Machine-learning estimates, not calculations

monoclinic ZrO2 [P21/c], Sn on Zr's site next to interstitial Cl by estimated DFT-HSE06 => binding energy of the complex (Sn_Zr⁺¹ + Cl_i⁺² → (Sn_Zr–Cl_i)⁺³, positive = bound) 0.1 eV
alpha-Al2O3 [R-3c], Li on Al's site next to interstitial Na by ML-estimated DFT-HSE06 => binding energy of the complex (Li_Al⁰ + Na_i⁺¹ → (Li_Al–Na_i)⁺¹, positive = bound) 0.8 eV